ML-DFT (r2SCAN) predicts that TlGa7As8 [F-43m] has a heat of formation of -0.37 eV/atom.
ML-DFT (r2SCAN) gives Y3MgNi8 [R3m, #160] a heat of formation of -0.34 eV/atom.
ML-DFT (r2SCAN) gives YNi4RuAl2 [R-3m, #166] a heat of formation of -0.42 eV/atom.
ML-DFT (r2SCAN) gives AuRh2Te4 [C2/m, #12] a heat of formation of -0.29 eV/atom.